# Predictions of a model fitted to DFT for known or invented materials

crystal, method, remark, static dielectric constant
amorphous Fe61Mg27Pb12 oxide, ML-r2SCAN, a learned potential made the glass, 15.2
"amorphous Bi₂O₃–La₂O₃–SiO₂ (52.5 mol% Bi₂O₃, 16.9 mol% La₂O₃, 30.5 mol% SiO₂)", ML-r2SCAN, a learned potential made the glass, 21.5